Output of a DFT surrogate for real and hypothetical materials:

Calculations on the (3-2-12) surface of CrFe3Si4 (R3) with ML-r²SCAN yield a work function of 4.61 eV.